# Output of a DFT surrogate for real and hypothetical materials (not simulated directly)

We ran ML-r2SCAN on Pr2BC (space group C2/m) and found that its mean linear thermal expansion at 300 K is 8.9 ppm/K. We ran ML-r²SCAN+rVV10 on Al(100) [Fm-3m] deposited on Ag2O(100) [Pn-3m] (remark: this method failed a lab check) and found that its work of separation is 4.62 J/m². We ran ML-r²SCAN+rVV10 on monoclinic RbIn3Te5 (space group P2_1/c) (remark: without LO-TO splitting) and found that its top optical phonon is 201 cm⁻¹. We ran ML-r²SCAN+rVV10 on Sb2Te3 monolayer/NiSi2(110) and found that its unrelaxed work of separation is 0.56 J/m².